amorphous Si59Ni41 oxide by ML-r2SCAN+rVV10 (remark: a learned potential made the glass) => elastic modulus 70 GPa